Machine-learning estimates, not calculations

Crystal, Functional, Remark, W_sep [J m-2]
Fd-3m PrMg2(111) on Fd-3m LaRh2(111), ML-r2SCAN+rVV10, -, 2.39
hexagonal YCu5(10-10)/tetragonal TiSb2(110) junction, ML-r2SCAN+rVV10, -, 2.24
CsCl-type YbIn(110)/tetragonal Nb3Si(100) junction, ML-r2SCAN+rVV10, -, 2.32
cubic LaSb(100)/pyrochlore Gd2Ti2O7(100) junction, ML-r2SCAN+rVV10, this method failed a lab check: work of separation, 0.98
tetragonal Ni3P(100)/hexagonal SrCuAs(10-10) junction, ML-r2SCAN+rVV10, this method failed a lab check: work of separation, 2.06
trigonal ZrTe2(0001)/rhombohedral KErTe2(0001) junction, ML-r2SCAN+rVV10, this method failed a lab check: work of separation, 0.28
rhombohedral Ga2O3(10-11)/trigonal BeF2(10-10) junction, ML-r2SCAN+rVV10, -, 1.39
tetragonal Zr3GeO8(001)/SiO2(001) [I-42d] junction, ML-r2SCAN+rVV10, -, 2.81
tetragonal BaNb4O6(100)/cubic YPt3(100) junction, ML-r2SCAN+rVV10, -, 4.06
Fddd Sc2S3(001) on Immm CsS(101), ML-r2SCAN+rVV10, -, 0.87
I4/mmm SrGa4(112) on F-43m GaN(100), ML-r2SCAN+rVV10, this method failed a lab check: work of separation, 3.1
Cu(111)/Ta-terminated Ta2B(001), ML-r2SCAN+rVV10, "this method has passed no lab check, and failed one on pairs that react", 4.12